Properties predicted by machine learning (not first-principles results):

compound & symmetry & system & method & remark & result \\
\hline
SrCu2O2 & I41/amd & interstitial H, in the growth that favours it most & ML-r2SCAN with HSE06 band edges & further charges may be stable & defect formation energy ΔH$_D$,q (q = +1, E$_F$ = E$_V$) 0.50 eV \\
Ga$_2$Sr$_3$N$_4$ & C2/c & - & ML-r2SCAN shifted to the HSE06 gap & - & static electronic birefringence 0.072 \\
ScSbO$_4$ & P2$_1$/c & - & ML-r²SCAN & - & mean phonon frequency 395 cm⁻¹ \\
BaYAuZn & P4mm & - & ML-r²SCAN & probably metallic, and in good metals electrons carry most of the heat & minimal lattice thermal conductivity (k$_{min}$) 0.404 W/(m K) \\